| Formula | Symmetry | Case | Functional | Result |
|---|---|---|---|---|
| SrYO2 | R-3m | (01-12) slab | ML-r²SCAN+rVV10 | surface formation energy 0.88 J/m² |
| Ge2Se3S | Pm | - | ML-r2SCAN meta-GGA | conduction-band effective mass 0.37 mₑ |